| compound | space group | system | method | E<sub>form</sub> [eV] |
|---|---|---|---|---|
| Ca3GeO | Imma | neutral O vacancy, O-rich | ML-r2SCAN meta-GGA | 7.31 |
| Co7Ni3 | Amm2 | neutral Ni vacancy, Ni-rich | ML-r2SCAN meta-GGA | 1.68 |